Surrogate-model predictions

| compound | space group | system | functional | charge-conserving binding energy for Ti_Ca(+2) + C_i(+1) → Ti_Ca–C_i(+3) [eV] |
|---|---|---|---|---|
| CaF2 | Fm-3m | nearest-neighbour pair of interstitial C and Ti on the Ca sublattice | ML-estimated HSE06 | -0.1 |